Output of a DFT surrogate for real and hypothetical materials (not simulated directly):

## Cd(SH)₂ (P3̄m1)
ML-r²SCAN+rVV10 results
shear modulus: 12.6 GPa